ML-r2SCAN+rVV10 gives monoclinic MgV₂O₆(001) grown on hexagonal CdSe(10-10) an interface dipole of -0.4 eV.

ML-r2SCAN+rVV10 predicts that tetragonal MoO₂(100) grown on rhombohedral RhF₃(01-12), lattice match 2 has an interface dipole of -1.2 eV.

ML-r2SCAN+rVV10 predicts that orthorhombic Ag₂O₃(010) grown on V₃N₅(001) [Cmcm], lattice match 3 has an interface dipole of 1.4 eV.

ML-r2SCAN+rVV10 gives Pnma SrCO3(101) on P4mm BaTiO3(100) an interface dipole of -1.3 eV.

ML-r2SCAN+rVV10 predicts that cubic GeTe(100) grown on trigonal HfS₂(0001) has an interface dipole of -0.6 eV.

ML-r2SCAN+rVV10 gives α-BiTaO₄(100) grown on tetragonal SnO₂(101) an interface dipole of -0.7 eV.

ML-r2SCAN+rVV10 predicts that hexagonal MnTe(0001) grown on rhombohedral MgTiO₃(0001) has an interface dipole of -0.2 eV.

ML-r2SCAN+rVV10 predicts that I-42d AgInS2(110) on R-3 Ba2BiSbO6(11-20) has an interface dipole of 1.1 eV.